Output of a DFT surrogate (not simulated directly)

| Compound | Space group | Case | Functional | Result |
|---|---|---|---|---|
| Mn$_{2}$Au$_{4}$Al | I4/mmm | - | ML-DFT-r2SCAN | absorption of a small sphere in water (700 to 1350 nm) 4.68 μm²/μm³ |
| ThSe$_{2}$I$_{2}$ | C2/m | - | ML-r2SCAN + SOC | r2SCAN gap with the coupling 1.65 eV |
| TlLiCa$_{2}$F$_{6}$ | C2/c | - | ML-r2SCAN + SOC | valence spin splitting coefficient α 0.0000 eV Å |
| TiAl$_{4}$C$_{4}$ | P$\bar{3}$m1 | at 300 K | ML-DFT-r2SCAN | median lifetime (heat carriers) 6.2 ps |
| Gd$_{5}$Lu$_{3}$O$_{12}$ | P2/c | - | ML-DFT-r2SCAN | largest atomic moment 7.0 μB |
| Ti4Nb2Ge2RuF | Cmmm, #65 | - | ML-DFT-r2SCAN | interband ε2 (0.75 eV) 49.4 |
| Ca$_{4}$GeZr$_{3}$N$_{8}$ | P$\bar{4}$ | - | ML-DFT-r2SCAN | density 4.72 g/cm³ |
| SrTi6GaCu3Sb4 | R-3m | - | ML-DFT-r2SCAN | interband ε2 (0.5 eV) 24.4 |